# Learned estimates of DFT results for materials that may not exist

Formula & Functional & Remark & Electron barrier from the first layer into the second [eV] \\
\hline
junction between SiGe (Ge content 87.5%) and SiGe (Ge content 68.75%) (substrate: Si$_{0.75}$Ge$_{0.25}$(110)) & ML-HSE06 + spin-orbit coupling & this method failed a lab check & -0.03 \\
Zn0.4375Cd0.5625Se/CdS0.5625Se0.4375 on ZnS0.3125Te0.6875(110) & ML-HSE06 + spin-orbit coupling & this method failed a lab check & -0.20 \\
junction between In$_{0.1875}$Al$_{0.125}$Ga$_{0.6875}$As$_{0.625}$P$_{0.375}$ and ZnS (substrate: GaAs(001)) & ML-HSE06 + spin-orbit coupling & this method failed a lab check & 0.02 \\
junction between GaSb and In$_{0.6875}$Al$_{0.125}$Ga$_{0.1875}$As (substrate: GaP$_{0.3125}$Sb$_{0.6875}$(001)) & ML-HSE06 + spin-orbit coupling & this method failed a lab check & -0.83 \\
junction between InGaP (In content 50%) and AlGaAs (Al content 56.25%) (substrate: In$_{0.8125}$Ga$_{0.1875}$P(001)) & ML-HSE06 + spin-orbit coupling & this method failed a lab check & 0.23 \\
junction between Si$_{0.6875}$Ge$_{0.25}$Sn$_{0.0625}$ and SiSn (Sn content 12.5%) (substrate: GaAs(001)) & ML-HSE06 + spin-orbit coupling & this method failed a lab check & -0.05 \\
junction between GaN and In$_{0.375}$Al$_{0.1875}$Ga$_{0.4375}$N (substrate: AlN(0001)) & ML-HSE06 + spin-orbit coupling & this method failed a lab check & -0.82 \\
Al0.5625Ga0.4375As0.375Sb0.625/GaSb on In0.125Ga0.875Sb(001) & ML-HSE06 + spin-orbit coupling & this method failed a lab check & -0.17 \\
In0.625Al0.0625Ga0.3125P/In0.1875Al0.8125As0.5Sb0.5 on In0.625Al0.375As(001) & ML-HSE06 + spin-orbit coupling & this method failed a lab check & 0.59 \\
junction between MgSSe (Se content 6.25%) and HgMgS (Hg content 56.25%) (substrate: Zn$_{0.4375}$Mg$_{0.5625}$Se(001)) & ML-HSE06 + spin-orbit coupling & this method failed a lab check & -1.58 \\
junction between InGaAs (In content 68.75%) and GaSb (substrate: GaSb(001)) & ML-HSE06 + spin-orbit coupling & this method failed a lab check & 0.87 \\
junction between AlGaAs (Al content 75%) and AlAs (substrate: GaAs$_{0.8125}$P$_{0.1875}$(001)) & ML-HSE06 + spin-orbit coupling & this method failed a lab check & -0.15 \\
junction between InP and GaAsSb (Sb content 50%) (substrate: ZnS$_{0.4}$Te$_{0.6}$(110)) & ML-HSE06 + spin-orbit coupling & this method failed a lab check & 0.23 \\
Ge/In0.125Al0.0625Ga0.8125As0.4375P0.5625 on Si0.75Ge0.25(001) & ML-HSE06 + spin-orbit coupling & this method failed a lab check & 0.09 \\
GaSb/GaAs0.1875P0.8125 on GaAs0.5P0.5(001) & ML-HSE06 + spin-orbit coupling & this method failed a lab check & 0.27 \\
junction between In$_{0.5}$Ga$_{0.5}$As$_{0.4375}$P$_{0.5625}$ and MgSTe (Te content 12.5%) (substrate: MgS$_{0.9375}$Te$_{0.0625}$(110)) & ML-HSE06 + spin-orbit coupling & this method failed a lab check & 0.67 \\
junction between InGaSb (In content 25%) and In$_{0.4375}$Al$_{0.5}$Ga$_{0.0625}$As$_{0.1875}$Sb$_{0.8125}$ (substrate: InAs(001)) & ML-HSE06 + spin-orbit coupling & this method failed a lab check & 0.29 \\
junction between Al$_{0.0625}$Ga$_{0.9375}$As$_{0.4375}$Sb$_{0.5625}$ and InP (substrate: AlAs$_{0.625}$P$_{0.375}$(001)) & ML-HSE06 + spin-orbit coupling & this method failed a lab check & -0.30 \\
junction between InGaN (In content 18.75%) and AlGaN (Al content 56.25%) (substrate: GaN(10$\bar{1}$0)) & ML-HSE06 + spin-orbit coupling & this method failed a lab check & 1.04 \\
junction between Al$_{0.5625}$Ga$_{0.4375}$As$_{0.4375}$P$_{0.5625}$ and Al$_{0.25}$Ga$_{0.75}$As$_{0.75}$Sb$_{0.25}$ (substrate: InP(110)) & ML-HSE06 + spin-orbit coupling & this method failed a lab check & -0.03 \\
junction between In$_{0.3125}$Ga$_{0.6875}$As$_{0.375}$Sb$_{0.625}$ and AlSb (substrate: GaSb(001)) & ML-HSE06 + spin-orbit coupling & this method failed a lab check & 0.91 \\
junction between InAsP (P content 37.5%) and In$_{0.3125}$Ga$_{0.6875}$As$_{0.75}$Sb$_{0.25}$ (substrate: AlSb(001)) & ML-HSE06 + spin-orbit coupling & this method failed a lab check & -0.02 \\
junction between AlGaAs (Al content 87.5%) and In$_{0.0625}$Al$_{0.625}$Ga$_{0.3125}$As$_{0.9375}$Sb$_{0.0625}$ (substrate: GaAs$_{0.75}$P$_{0.25}$(001)) & ML-HSE06 + spin-orbit coupling & this method failed a lab check & 0.08 \\
junction between GaSb and Cd$_{0.3125}$Mg$_{0.6875}$Se$_{0.625}$Te$_{0.375}$ (substrate: GaAs$_{0.25}$Sb$_{0.75}$(001)) & ML-HSE06 + spin-orbit coupling & this method failed a lab check & -0.03 \\
junction between InP and GaAsP (P content 6.25%) (substrate: In$_{0.1875}$Al$_{0.8125}$As(001)) & ML-HSE06 + spin-orbit coupling & this method failed a lab check & 0.07 \\
AlAs0.625Sb0.375/ZnTe on In0.25Al0.75As(001) & ML-HSE06 + spin-orbit coupling & this method failed a lab check & 0.46 \\
junction between ZnSTe (Te content 68.75%) and InGaP (In content 81.25%) (substrate: InP(001)) & ML-HSE06 + spin-orbit coupling & this method failed a lab check & -0.59 \\
In0.1875Ga0.8125As0.25Sb0.75/In0.375Ga0.625Sb on CdS0.5625Se0.4375(001) & ML-HSE06 + spin-orbit coupling & this method failed a lab check & 0.17 \\
junction between GaAsSb (Sb content 31.25%) and In$_{0.4375}$Al$_{0.5625}$As$_{0.375}$P$_{0.625}$ (substrate: GaAs(001)) & ML-HSE06 + spin-orbit coupling & this method failed a lab check & 0.11 \\
junction between InAlP (In content 93.75%) and GaSb (substrate: InP(001)) & ML-HSE06 + spin-orbit coupling & this method failed a lab check & 0.47 \\
junction between InP and In$_{0.4375}$Al$_{0.5625}$As$_{0.375}$P$_{0.625}$ (substrate: AlP(001)) & ML-HSE06 + spin-orbit coupling & this method failed a lab check & 0.13 \\
junction between InGaP (In content 50%) and In$_{0.6875}$Ga$_{0.3125}$As$_{0.25}$P$_{0.75}$ (substrate: In$_{0.3125}$Al$_{0.6875}$P(001)) & ML-HSE06 + spin-orbit coupling & this method failed a lab check & -0.32 \\